Formula; Theory; Remark; Separation work [J/m²]
Ti5Si4(001) covered by Al(100); ML-r2SCAN+rVV10; this method failed a lab check; 2.84
R-3m RbLaO2(0001) on Pm-3m SrTiO3(110); ML-r2SCAN+rVV10; this method failed a lab check; 0.31
Fm-3m Na2Te(110) on P21/c Pb2O3(10-1); ML-r2SCAN+rVV10; this method failed a lab check; 0.91
SiC2N4(111) covered by MoN(10-10); ML-r2SCAN+rVV10; this method failed a lab check; 1.49
Sr3V2O8(0001) covered by CaI2(0001); ML-r2SCAN+rVV10; this method failed a lab check; 0.23
Li2ZrF6(10-11) covered by WC(11-20); ML-r2SCAN+rVV10; this method failed a lab check; 0.82
BaSb2O6(10-12) covered by Pt(111), lattice match 3; ML-r2SCAN+rVV10; this method failed a lab check; 1.32
I4/mmm Ba2ZnN2(001) on I-42d CuInSe2(110); ML-r2SCAN+rVV10; this method failed a lab check; 0.87
cubic Sn(111) covered by Pd3Te2(010), lattice match 4; ML-r2SCAN+rVV10; this method failed a lab check; 1.70
Pnnm PtGe2(101) on Fddd RuGa2(111); ML-r2SCAN+rVV10; this method failed a lab check; 2.40
hexagonal CuI(10-10) covered by YH2(110); ML-r2SCAN+rVV10; this method failed a lab check; 1.05
AgLaOS(001) covered by SnTe(110); ML-r2SCAN+rVV10; this method failed a lab check; 1.00
CuGaS2(103) covered by GdTaO4(010); ML-r2SCAN+rVV10; this method failed a lab check; 0.71
P-4m2 AlGaAs2(001) [zincblende (100)] on Pnma YScO3(110); ML-r2SCAN+rVV10; this method failed a lab check; 1.26
Co2FeGa(110) covered by TmIn3(110); ML-r2SCAN+rVV10; this method failed a lab check; 2.58
La2Zr2O7(110) covered by ThOTe(001); ML-r2SCAN+rVV10; this method failed a lab check; 0.28
RuSi(100) covered by HfSe2(0001); ML-r2SCAN+rVV10; this method failed a lab check; 0.88
Pm-3m FeRh(100) on Fm-3m Au(100), fit 2; ML-r2SCAN+rVV10; this method failed a lab check; 3.39
Fm-3m Ir(110) on R-3m NaErS2(0001); ML-r2SCAN+rVV10; this method failed a lab check; 0.98
TiO2(110) [P42/mnm] covered by Ba3As2O8(01-12); ML-r2SCAN+rVV10; this method failed a lab check; 0.93
Fm-3m SrS(100) on P-31m Ta2N(0001); ML-r2SCAN+rVV10; this method failed a lab check; 1.64
Sr4As2O(001) covered by MgI2(0001); ML-r2SCAN+rVV10; this method failed a lab check; 0.28
NbSe2(0001) covered by Ru(0001); ML-r2SCAN+rVV10; this method failed a lab check; 2.03
Ni3Sn4(001) covered by Co2MnGe(100); ML-r2SCAN+rVV10; this method failed a lab check; 3.58
Ca2SnO4(010) covered by Y2SiO5(20-1); ML-r2SCAN+rVV10; this method failed a lab check; 1.79
Pm-3m NiAl(110) on Immm Rb2PtS2(001); ML-r2SCAN+rVV10; this method failed a lab check; 0.47
I41/a SrMoO4(001) on Pm-3m BaNbO3(100); ML-r2SCAN+rVV10; this method failed a lab check; 1.52
BaHBr(001) covered by In(101); ML-r2SCAN+rVV10; this method failed a lab check; 0.29
Fm-3m PaN(100) on I4/mmm TiAl3(001); ML-r2SCAN+rVV10; this method failed a lab check; 2.75
R-3 Mo3Te4(01-12) on P63mc CdS(11-20); ML-r2SCAN+rVV10; this method failed a lab check; 0.38
Fm-3m SrSe(100) on Fddd TiGe2(001), fit 4; ML-r2SCAN+rVV10; this method failed a lab check; 0.73
rhombohedral ZnCN2(01-12) covered by InSb(110); ML-r2SCAN+rVV10; this method failed a lab check; 0.38